Calculated results with some random noise added

Calculations on the Ca-on-Al substitution adjacent to an extra H atom between lattice sites in wurtzite AlN with approximate HSE06 yield a neutral-state association energy of 4.79 eV.

Calculations on a vacancy on the C site next to a V_C vacancy in 3C-SiC with approximate HSE06 yield a distance of the +2/+1 level below the conduction band of 0.91 eV.

With approximate HSE06, we obtain for a complex of N occupying one O site and Si substituting for Al at nearest-neighbour separation in α-Al2O3 an energy gain upon N_O(+1) + Si_Al(+1) → N_O–Si_Al(+2) of -0.3 eV.

With approximate HSE06, we obtain for the La_Hf-Mg_Hf complex in HfO2 (Pca21) a -1/-3 level, VBM-referenced of 1.55 eV.